SrO(001)–Sb(0001) interface
functional: ML-r2SCAN+rVV10 with HSE06 band edges
Schottky barrier to the conduction band: 3.51 eV

As3 Ce3 Co2 Ge3 Ni4 (space group Cmcm, #63)
functional: ML-r2SCAN
G: 64 GPa

KCl(001)–Na(110) interface
functional: ML-r2SCAN+rVV10 with HSE06 band edges
Schottky barrier to the conduction band: 1.28 eV

Co8 Pt3 (space group C2/m, #12), (201) slab
functional: ML-r2SCAN+rVV10
surface energy σ: 2.54 J/m²

Ba5 Ge2 O9 (space group C2/m, #12), (11-2) slab
functional: ML-r2SCAN
E_vac − E_VBM: 4.13 eV

C2H4N4O (space group P21/c, #14), hydrogen-site vanadium
functional: ML-r2SCAN with HSE06 band edges
remark: further charges may be stable
E(-1/0) - E_VBM: 4.10 eV

ZnTiO3(10−14)–Sr(001) interface
functional: ML-r2SCAN+rVV10 with HSE06 band edges
Schottky barrier to the conduction band: 0.68 eV

B1 Ta2 (space group Pbcn, #60), (001) slab
functional: an ML model of the study of adsorption in HSE06+D4 (starting from r2SCAN's structures)
HSE06-D4 Ead of H: -1.38 eV

In0.3125Ga0.6875As0.75Sb0.25/In0.5Al0.1875Ga0.3125As interface, strained to InP (001)
functional: ML-HSE06 + spin-orbit coupling
remark: this method failed a lab check
valence-band edge of In0.3125Ga0.6875As0.75Sb0.25 above that of In0.5Al0.1875Ga0.3125As: 0.37 eV

triclinic Fe3Al2Si3(001)/cubic BAs(110) stack, coincidence cell 3
functional: ML-r2SCAN+rVV10 with HSE06 band edges
valence-band edge of Fe3Al2Si3 above that of BAs: 0.19 eV

C1 Hf24 O64 Zr7 (space group P-42m, #111)
functional: ML-r2SCAN
E_form: -3.65 eV/atom

Mg3 Mo1 N4 (space group Pmn21, #31), magnesium-site aluminum
functional: ML-r2SCAN with HSE06 band edges
remark: further charges may be stable
E(0/+1) - E_VBM: 3.44 eV

InAs/Al0.25Ga0.75As0.3125P0.6875 on InP(001)
functional: ML-HSE06 + spin-orbit coupling
remark: this method failed a lab check
conduction-band edge of Al0.25Ga0.75As0.3125P0.6875 above that of InAs: 0.65 eV

Cr5 Lu3 (space group I4/mcm, #140)
functional: ML-r2SCAN
orientation-averaged linear expansion coefficient α(300 K): 13.0 ×10⁻⁶ K⁻¹

AsI3 in bilayer form
functional: ML-r2SCAN+rVV10
remark: this method failed a lab check
work of adhesion: 0.209 J/m²

Sn (space group Fd-3m, #227), isolated Ge solute atom
functional: ML-r2SCAN
solution enthalpy referenced to the pure solute element: 0.32 eV